crystal, method, remark, electron barrier from the first layer into the second [eV]
"AlxGa1−xAs (x = 0.9375)–AlxGa1−xAs (x = 0.875) heterointerface, strained to GaAs0.375P0.625 (001)", ML-HSE06 + SOC, this method failed a lab check, 0.03
"InxGa1−xP (x = 0.3125)–In0.25Al0.125Ga0.625As heterointerface, strained to GaAs (110)", ML-HSE06 + SOC, this method failed a lab check, -0.26
In0.5Ga0.5As0.75P0.25/MgS0.625Te0.375 on GaSb(001), ML-HSE06 + SOC, this method failed a lab check, 1.33
Si0.875Sn0.125/Zn0.4375Cd0.5625S on GaAs(001), ML-HSE06 + SOC, this method failed a lab check, -0.06
AlAs0.5625Sb0.4375/AlAs0.3125P0.4375Sb0.25 on AlAs0.5Sb0.5(001), ML-HSE06 + SOC, this method failed a lab check, -0.35
"InAs1−xSbx (x = 0.25)–ZnS1−xTex (x = 0.6875) heterointerface, strained to InAs (001)", ML-HSE06 + SOC, this method failed a lab check, 1.00
"AlAs1−xPx (x = 0.0625)–HgxMg1−xS (x = 0.5625) heterointerface, strained to Ge (110)", ML-HSE06 + SOC, this method failed a lab check, -0.98
"In0.25Al0.0625Ga0.6875Sb–In0.125Al0.75Ga0.125As0.0625P0.0625Sb0.875 heterointerface, strained to GaAs0.5Sb0.5 (001)", ML-HSE06 + SOC, this method failed a lab check, 0.10